Estimates for ideal, clean interfaces

Q: What does estimated r2SCAN+rVV10 give for the Ti9Se2(010)/TiRu(110) interface?
A: The interfacial work of separation is 3.15 J/m^2.

Task: estimate the estimated r2SCAN+rVV10 result for the CsF(100)/GaSb(110) interface.
Answer: interfacial work of separation 0.18 J/m^2